ML-r2SCAN+rVV10 predicts that Fm-3m Pt(111) on Pnma Ca3SiO(110) (remark: this method failed a lab check) has a W_sep of 3.00 J/m^2.